Rough figures, taken from calculations and perturbed at random

| Formula | System | Method | Neutral binding energy [eV] |
|---|---|---|---|
| 4H-SiC | fluorine on the carbon site paired with a P_C substitution | approximate HSE06 | 2.03 |